Learned estimates of DFT results for materials that may not exist

compound	space group	system	functional	remark	result
BaLa₂MgO₅	Immm	-	ML-r²SCAN+U and HSE06	-	optical dielectric constant 4.0
BaO(110) with a TiAl(101) overlayer	-	-	ML-r²SCAN+rVV10 with HSE06 band edges	-	n-SBH -0.1 eV
amorphous SiO2/HfO2 with an oxide layer of 75% Sm and 25% Ce	-	-	ML-r²SCAN	a learned potential made the glass; this method failed a lab check; the HfO2 is largely crystalline	gate threshold voltage shift -0.49 V
Bi₂HgO₁₂	P1̄	(102̄) surface, from the bulk band edges	ML-HSE06	-	valence band maximum below the vacuum level 8.2 eV
MoS₂ monolayer covered by a-NdO₀.₉₁N₀.₃₉	-	-	ML-r²SCAN with hybrid band edges	a learned potential made the glass; this method failed a lab check; 4f levels left out	conduction band discontinuity (Nd₁O₀.₉₁N₀.₃₉ minus MoS₂) 2.2 eV
InₓAl₁₋ₓP (x = 0.75)/ZnₓMg₁₋ₓSe (x = 0.25) heterostructure, coherently strained to (001)-oriented InP	-	-	ML-HSE06 with spin–orbit coupling	this method failed a lab check	conduction band offset of Zn₀.₂₅Mg₀.₇₅Se with respect to In₀.₇₅Al₀.₂₅P 0.3 eV
SrBa₂AsCl₃	P2₁	-	ML-r²SCAN+rVV10	-	ΔE_f -2.4 eV atom⁻¹
Ba₂Ge₃O₈	C2/m	(001) surface	ML-r²SCAN	-	γ_surf 0.6 J/m²
Ba₆V₅AsO₂₄	P1̄	-	ML-r²SCAN	-	modulus of rigidity (G) 23 GPa
ThZn₂Ge₂	P4/nmm	-	ML-r²SCAN	-	Drude plasma energy ħΩ_p 4.2 eV
amorphous As–Sb–S (18 at.% As, 35 at.% Sb and 47 at.% S)	-	-	ML-r²SCAN+D3	a learned potential made the glass	formation energy E_f -0.1 eV atom⁻¹
amorphous Sb42As11Ge12Se35	-	-	ML-r²SCAN	a learned potential made the glass	static relative permittivity 27
UNI	P4/nmm	-	ML-r²SCAN+rVV10	-	Drude plasma energy ħΩ_p 0.8 eV
ScZrAl2	Fm-3m	(331) surface	ML-r²SCAN	-	electron work function 3.7 eV
MoN	P6₃/mmc	(202̄1) surface	ML-r²SCAN	-	electron work function 4.3 eV
monolayer α-In2Se3 (tetrahedral In down) on Ag(100)	-	-	ML-r²SCAN+rVV10	-	work of separation without relaxation 0.6 J/m²
CsBi₃Sb₄Se₁₂	P1̄	-	ML-r²SCAN and r²SCAN+rVV10	-	total (electronic + ionic) dielectric constant 46
Dy₂Er₄Rh₃N₉	I4/mmm	-	ML-r²SCAN	-	Drude plasma energy ħΩ_p 2.9 eV
MgCd₄S₅	R3m	-	ML-r²SCAN+rVV10	-	CBM effective mass 0.20 m_0
amorphous AlSiZrBOx (Al:Si:Zr:B = 63:22:8:7)	-	-	ML-r²SCAN+rVV10	a learned potential made the glass	density (d) 3.1 g/cc
Ra₃Ga₁₀SiO₂₀	C2/m	(100) surface, from the bulk band edges	ML-r²SCAN	-	valence band maximum below the vacuum level 5.7 eV
Cu with Ga in solid solution (850 K)	-	-	ML-r²SCAN	-	Gibbs energy of GB segregation -0.2 eV
AlN(0001̄) with a Nb₃In overlayer	-	-	ML-r²SCAN	-	areal energy density of the interface 2.0 J/m²
In₀.₅Ga₀.₅As₀.₈₁₂₅P₀.₁₈₇₅/InₓAl₁₋ₓAs (x = 0.1875) heterostructure, coherently strained to (001)-oriented InP	-	-	ML-HSE06 with spin–orbit coupling	this method failed a lab check	conduction band offset of In₀.₁₈₇₅Al₀.₈₁₂₅As with respect to In₀.₅Ga₀.₅As₀.₈₁₂₅P₀.₁₈₇₅ 0.7 eV